Estimates, from a fitted model

For each compound: ML-estimated band gap [electron volts]; ML-estimated formation enthalpy per atom [eV per atom]
KY₂Ag₃Te₅, 1.29 -0.99
MnSb₂Rh₂O₇, 1.65 -1.41
TmMgAl₀.₀₃Ga₀.₉₇O₄, 5.33 -3.15
Li₂PtS₃, 1.47 -0.91
Sr2NiSO6, 4.07 -2.40
YbFe₄Co₃O₁₂, 1.25 -1.82
Sr3Ca2Ge2N6, 2.52 -0.88
Ga8Pb9O21, 3.09 -1.65
AlSb₂Se₂BrO₄, 2.50 -1.46
Ag₂ZnSn₀.₅₂Ge₀.₄₈S₄, 2.16 -0.48
RbAgSe₂, 1.41 -0.64
NiC₀.₉₇Hf₀.₀₃N₂, 2.18 0.09
La₃B(SO)₃, 2.66 -2.93
Tm₁₂Dy₃S₂₂, 2.27 -2.33
K₂CuTiS₃, 1.51 -1.30
Mg₀.₈₉Zn₀.₁₁Te, 3.22 -1.02
Li₂ZnSiS₄, 3.96 -1.22
BiOI₀.₁₃Br₀.₈₇, 2.21 -1.15
Al₀.₈₆In₀.₁₄LiTe₂, 2.55 -0.81
Ba₂AlSbO₆, 3.82 -2.87
GdTaN2O, 1.96 -2.13
Sr₃O(SO₃)₃, 7.31 -2.50
Ga₀.₅Al₀.₅Se, 2.17 -0.93
ScOBr₀.₄₃I₀.₅₇, 3.54 -2.93
LaBi₈AuBr₉, 1.03 -0.74
Ba2Sc2SrS0.12O5.88, 4.72 -3.47
V₀.₄₁Ta₀.₅₉S₂, 0.57 -1.11
H25Br13N4, 4.70 -0.57
KRb₂AlS₃, 3.79 -1.52
LiLaSiSe4, 2.77 -1.43
La₁.₁₇Ti₀.₈₃O₂.₂₈N₀.₆₆ (Imma), 2.49 -3.19
Sr₂Ga₄H₂O₉, 4.41 -2.32